Machine-learning estimates, not calculations

1. film of TaSi2(0001) on Ca(100): ML-estimated r2SCAN+rVV10 work of separation 2 J/m2
2. I41/amd YPO4(100) on R-3m RbDyO2(0001): ML-estimated r2SCAN+rVV10 work of separation 0.4 J/m2
3. P4/mbm YB4(110) on Im-3m V(100): ML-estimated r2SCAN+rVV10 work of separation 4.5 J/m2
4. film of TmAu(110) on FePt(001): ML-estimated r2SCAN+rVV10 work of separation 3.6 J/m2
5. film of monoclinic HfZrO4(001) [ferroelectric hafnia (100)] on GaF3(01-12): ML-estimated r2SCAN+rVV10 work of separation 2 J/m2
6. film of TiAlN2(001) [rock salt (100)] on CuNbO3(110): ML-estimated r2SCAN+rVV10 (remark: this method failed a lab check: work of separation) work of separation 1.8 J/m2
7. film of Ti3AlC2(0001) on ZrB12(100): ML-estimated r2SCAN+rVV10 work of separation 5 J/m2
8. C2/c Ta2O5(100) on I41/amd TiO2(101): ML-estimated r2SCAN+rVV10 work of separation 0.9 J/m2
9. film of Zn(0001) on YbHg(111): ML-estimated r2SCAN+rVV10 work of separation 1.6 J/m2
10. film of Nb3Al2C(100) on HoTe(100): ML-estimated r2SCAN+rVV10 work of separation 1.9 J/m2
11. film of LaNi2(100) on Pd4S(001): ML-estimated r2SCAN+rVV10 work of separation 3.9 J/m2
12. film of ThRh3(110) on ZnSnP2(110): ML-estimated r2SCAN+rVV10 (remark: this method failed a lab check: work of separation) work of separation 3.9 J/m2
13. film of TiGa3(001) on CaHBr(001): ML-estimated r2SCAN+rVV10 (remark: this method failed a lab check: work of separation) work of separation 0.7 J/m2
14. film of RhSi(100) on TmIn3(110): ML-estimated r2SCAN+rVV10 work of separation 2.3 J/m2
15. film of AuZn(110) on Na(110): ML-estimated r2SCAN+rVV10 work of separation 1.4 J/m2
16. P-4m2 AlInAs2(001) [zincblende (100)] on Fd-3m ZnFe2O4(100): ML-estimated r2SCAN+rVV10 work of separation 1.7 J/m2
17. film of RuO2(101) on SrZnF4(101): ML-estimated r2SCAN+rVV10 (remark: this method failed a lab check: work of separation) work of separation 1 J/m2
18. film of SiO2(110) [I-42d] on BiO2(111): ML-estimated r2SCAN+rVV10 work of separation 2.1 J/m2
19. film of TaC(100) on ZrRu(100): ML-estimated r2SCAN+rVV10 work of separation 5.1 J/m2
20. Pm-3n Nb3Sn(110) on P63/mmc Ti(10-11): ML-estimated r2SCAN+rVV10 work of separation 4.4 J/m2
21. film of Pd13Te3(100) on Ca4Sb2O(001): ML-estimated r2SCAN+rVV10 (remark: this method failed a lab check: work of separation) work of separation 1.9 J/m2
22. Pm-3m TiRu(100) on P4/mbm Ta3B2(110): ML-estimated r2SCAN+rVV10 work of separation 5.3 J/m2
23. Sb(0001) on top of YSi(010): ML-estimated r2SCAN+rVV10 (remark: this method has passed no lab check, and failed one on pairs that react) work of separation 1.2 J/m2
24. film of Cu2ZnSnSe4(001) on CaHCl(001): ML-estimated r2SCAN+rVV10 work of separation 0.2 J/m2